Estimated by a model fitted to DFT

When SrS$_2$(112) on a BaZrO$_3$(100) substrate is calculated with surrogate r²SCAN+rVV10, the ideal work of separation is 1.06 J/m².